Machine-learning estimates, not calculations

crystal & theory & remark & work of separation [J/m²] \\
\hline
R-3c Ni3C(01-12) on P-3m1 BaMg2Sb2(10-11) & estimated r2SCAN+rVV10 & this method failed a lab check: work of separation & 2.25 \\
LaNi$_{2}$(100) (Fd$\bar{3}$m)/AlN(10$\bar{1}$0) (P6$_{3}$mc) & estimated r2SCAN+rVV10 & this method failed a lab check: work of separation & 2.41 \\
CuPd(110) on W5Si3(101) (W5Si3 structure) & estimated r2SCAN+rVV10 & this method has passed no lab check, and failed one on pairs that react & 3.89 \\
P63/mmc V2GaC(10-10) on Pnnm CuSe2(010) & estimated r2SCAN+rVV10 & - & 1.38 \\
PtTe$_{2}$(0001) (P$\bar{3}$m1)/NdZn(111) (Pm$\bar{3}$m) & estimated r2SCAN+rVV10 & - & 1.96 \\
Nb$_{5}$Se$_{4}$(110) (I4/m)/Au(110) (Fm$\bar{3}$m) & estimated r2SCAN+rVV10 & - & 1.38 \\
I41/amd Mo2N(001) on Fm-3m Co(100) & estimated r2SCAN+rVV10 & - & 3.73 \\
B$_{13}$C$_{2}$(01$\bar{1}$2) (R$\bar{3}$m)/NiAl(110) (Pm$\bar{3}$m) & estimated r2SCAN+rVV10 & - & 3.11 \\
CaO$_{2}$H$_{2}$(0001) (P$\bar{3}$m1)/K$_{2}$PdCl$_{6}$(111) (Fm$\bar{3}$m) & estimated r2SCAN+rVV10 & - & 0.4 \\
Fm-3m ScB12(111) on F-43m AlSb(111)B & estimated r2SCAN+rVV10 & this method failed a lab check: work of separation & 1.58 \\
Tl(0001) on Mo2C(111) (ζ-Fe2N structure) & estimated r2SCAN+rVV10 & this method has passed no lab check, and failed one on pairs that react & 1.93 \\
Im-3m Ra(100) on P-3m1 La2O3(01-11) & estimated r2SCAN+rVV10 & this method failed a lab check: work of separation & 0.49 \\
R-3c NaNO3(10-14) on Pmc21 AlGaN2(010) [wurtzite (10-10)] & estimated r2SCAN+rVV10 & - & 0.86 \\
Pt(111) (Fm$\bar{3}$m)/Cs$_{2}$ZrCl$_{6}$(100) (Fm$\bar{3}$m) & estimated r2SCAN+rVV10 & this method failed a lab check: work of separation & 0.32 \\
YB$_{2}$(11$\bar{2}$0) (P6/mmm)/Pt(110) (Fm$\bar{3}$m) & estimated r2SCAN+rVV10 & - & 5.35 \\
YMg(111) (Pm$\bar{3}$m)/Ir(100) (Fm$\bar{3}$m) & estimated r2SCAN+rVV10 & - & 4.5 \\
P21212 Pd7Se4(110) on P63/mmc Nb2AlC(0001) & estimated r2SCAN+rVV10 & - & 4.22 \\
NbO(100) (Pm$\bar{3}$m)/KSnAs(10$\bar{1}$0) (P6$_{3}$mc) & estimated r2SCAN+rVV10 & this method failed a lab check: work of separation & 1.95 \\
Cmcm HfGe2(001) on R-3m RbLuSe2(10-14) & estimated r2SCAN+rVV10 & this method failed a lab check: work of separation & 0.65 \\
NbN(10$\bar{1}$0) (P$\bar{6}$m2)/BaPbO$_{3}$(121) (Imma) & estimated r2SCAN+rVV10 & this method failed a lab check: work of separation & 1.98 \\
Ir$_{2}$Si(001) (Pnma)/KMgF$_{3}$(100) (Pm$\bar{3}$m) & estimated r2SCAN+rVV10 & this method failed a lab check: work of separation & 0.57 \\
SrMg(110) (Pm$\bar{3}$m)/Sb$_{2}$Se$_{3}$(100) (Pnma) & estimated r2SCAN+rVV10 & this method failed a lab check: work of separation & 1.69 \\
Gd$_{2}$BiO$_{2}$(101) (I4/mmm)/PdTe$_{2}$(0001) (P$\bar{3}$m1) & estimated r2SCAN+rVV10 & - & 0.92 \\
SrPd$_{5}$(0001) (P6/mmm)/Sr$_{2}$TiO$_{4}$(001) (I4/mmm) & estimated r2SCAN+rVV10 & this method failed a lab check: work of separation & 1.22 \\